# Approximate values from a learned model (not calculations)

## η-aluminum trifluoride
ML-r²SCAN results
minimum lattice thermal conductivity: 1.9 W/(m K)

## CsCuBeS<sub>2</sub> [Cmme, #67]
ML-r²SCAN results
total infrared intensity: 1479 km/mol

## ZrYCo2Si2 [P4mm]
ML-r²SCAN results
density: 6.0 g/cm³

## PdSiSe<sub>3</sub> [Ima2, #46]
ML-r2SCAN+rVV10 and r2SCAN results
hole polaron mass: 1.3 m_e

## TiV3Nb2 [P-6c2]
ML-r²SCAN results
absorption of a small sphere in water (400 to 700 nm): 11 μm²/μm³

## ordered YbTlBr<sub>1.5</sub>Cl<sub>1.5</sub> [P-1, #2]
ML-r2SCAN+rVV10 and r2SCAN results
electron polaron binding: 51 meV

## Ba<sub>2</sub>RhCu<sub>3</sub>Ge<sub>4</sub> [P-4m2, #115]
ML-r²SCAN results
interband ε2 (0.75 eV): 41

## film of RbN<sub>3</sub> (100) on PbS (100), lattice match 3
ML-r2SCAN+rVV10 with HSE06 band edges results
conduction offset (film less substrate): 2.9 eV

## Mo<sub>2</sub>FeAsO<sub>6</sub> [P1, #1]
ML-r2SCAN+U results
mean phonon frequency: 344 cm-1

## Sc<sub>3</sub>CoIr<sub>2</sub>Al<sub>3</sub> [P-62m, #189]
ML-r²SCAN results
states at Fermi level with spin-orbit coupling: 0.59 per eV per atom

## BaP2O6 [C2/m], (10-1) surface, from the bulk band edges
ML-HSE06 results
electron affinity: 1.5 eV

## TiAu<sub>3</sub> [P6<sub>3</sub>/mmc, #194]
ML-r²SCAN results
colour CIELAB (L*): 75

## Au1 Li2 P4 Ti1 Tl1 [C2/m]
ML-r²SCAN results
remark: probably metallic, and in good metals electrons carry most of the heat
minimum lattice thermal conductivity: 0.65 W/(m K)

## NaMgF<sub>3</sub> (sodium magnesium trifluoride) [P6<sub>3</sub>/mmc, #194]
ML-r2SCAN+U results
hole density of states mass: 9 m_e

## Ti<sub>2</sub>MnGe<sub>6</sub> [C222, #21]
ML-r²SCAN results
density: 6.9 g/cm³

## ordered CaNi<sub>2</sub>Sb<sub>0.5</sub>P<sub>1.5</sub> [P-4m2, #115]
ML-r²SCAN results
states at Fermi level: 0.55 per eV per atom